- Mn3Ge (Cmcm): ML-r²SCAN estimated band gap 0.00 eV
- Ti4Nb6Cr20B15 (P21/m): ML-r²SCAN estimated band gap 0.00 eV